Surrogate-model predictions

Task: estimate the estimated HSE06 result for the 1NN complex of the Cu-on-Si substitution with one Li atom in an interstitial position in alpha-quartz SiO2 in P3221.
Answer: equilibrium binding energy at the conduction band's bottom 1.61 eV

Q: What does estimated HSE06 give for Ba replacing a Zr atom paired with Ta in place of one Zr atom in m-ZrO2?
A: The E_B (neutral) is 3.25 eV.

Q: What does ML-predicted HSE06 give for the Be_Ge-Fe_i pair in zinc-blende SiGe (an ordered alloy)?
A: The neutral complex dissociation energy is 1.7 eV.

Task: estimate the surrogate HSE06 result for the Na_Al-H_i complex in wurtzite AlN.
Answer: complex binding energy with E_F at the conduction band's bottom -0.74 eV

Q: What does surrogate HSE06 give for a complex of interstitial Cl and Sc on the Zn sublattice at nearest-neighbour separation in wurtzite ZnO in P63mc?
A: The binding energy, neutral complex from neutral partners is -0.41 eV.

Task: estimate the ML-predicted HSE06 result for a silicon vacancy paired with interstitial cobalt in c-Si.
Answer: binding energy (positive if they attract) (Fermi level at the conduction band's bottom) 2.01 eV

Q: What does ML-HSE06 give for Zn in place of one Hf atom beside a Re_Hf substitution in HfZrO4 in Pc (an ordered alloy)?
A: The binding energy (positive if they attract) (between neutral defects) is 5.09 eV.

Q: What does ML-estimated HSE06 give for a nearest-neighbor pair of a Co_i interstitial and a Br_O substitution in rutile GeO2?
A: The Fermi-level-dependent binding energy at the conduction band's bottom is -0.22 eV.

Q: What does surrogate HSE06 give for Al substituting for Si and Zn at a site normally held by Si on neighbouring sites in beta-Si3N4?
A: The binding energy (positive if they attract) (Al_Si(-1) + Zn_Si(0) → Al_Si–Zn_Si(-1)) is 0.36 eV.

Q: What does ML-predicted HSE06 give for Ti on Hf's site next to interstitial H in monoclinic HfO2?
A: The pair binding energy at total charge -3 is -0.36 eV.

Task: estimate the ML-HSE06 result for a complex of substitutional Li on the Ga sublattice and an extra, interstitial Ga atom in hexagonal GaN.
Answer: binding energy (positive if they attract) (between neutral defects) 7.82 eV

Q: What does ML-predicted HSE06 give for B on the Al sublattice immediately neighbouring the Zn-on-Al substitution in α-Al2O3?
A: The binding energy (positive if they attract) (B_Al(0) + Zn_Al(-1) → B_Al–Zn_Al(-1)) is 0.21 eV.

Q: What does ML-HSE06 give for a nearest-neighbor pair of C substituting for B and Br on the N site in BN in F-43m?
A: The stabilization energy of the pair in Br_N(0) + C_B(+1) → Br_N–C_B(+1) is 2.63 eV.

Q: What does ML-estimated HSE06 give for Ga replacing an In atom beside substitutional Br on the O sublattice in bixbyite In2O3?
A: The binding energy, neutral complex from neutral partners is 0.47 eV.

Task: estimate the ML-HSE06 result for substitutional F on the O site paired with W at a site normally held by Sn at nearest-neighbour distance in α-SnO in P4/nmm.
Answer: complex binding energy for total charge +3 -0.53 eV

Q: What does ML-estimated HSE06 give for Te at a site normally held by S in the first coordination shell of substitutional Ge on the W site in tungstenite (WS2) in P63/mmc?
A: The binding energy (positive if they attract) (Ge_W(0) + Te_S(0) → Ge_W–Te_S(0)) is 0.14 eV.

Task: estimate the ML-predicted HSE06 result for Ca on Zn's site next to W on Zn's site in zinc-blende ZnTe.
Answer: binding energy (positive if they attract) (Fermi level at mid-gap) 0.14 eV

Task: estimate the surrogate hybrid DFT (HSE06) result for the complex formed by the Zn self-interstitial and a vanadium interstitial in monoclinic ZnGaInO4 in P2/m (an ordered alloy).
Answer: association energy ((vanadium(i)–Zn(i))•• formed from vanadium(i)× + Zn(i)••, > 0 is attractive) 0.67 eV

Task: estimate the surrogate HSE06 result for the Be_Mg-Sr_Mg pair in MgO in Fm-3m.
Answer: pair binding energy for a Fermi level at the valence band's top 0.52 eV

Q: What does estimated HSE06 give for a nearest-neighbor pair of interstitial iron and a Cl_i interstitial in germanium?
A: The charge-conserving binding energy for Cl_i(+1) + Fe_i(+1) → Cl_i–Fe_i(+2) is 0.13 eV.

Task: estimate the ML-HSE06 result for the F_C-Sb_C complex in 3C-SiC.
Answer: binding energy in the neutral charge state 1.14 eV

Task: estimate the ML-predicted HSE06 result for La at a Si site beside C on the Hf site in hafnon, HfSiO4.
Answer: association energy for C_Hf(+1) + La_Si(+1) → C_Hf–La_Si(+2) 2.11 eV

Q: What does ML-predicted HSE06 give for a single Cl atom replacing O directly beside a single Cu interstitial in fluorite CeO2?
A: The Fermi-level-dependent binding energy at mid-gap is 0.2 eV.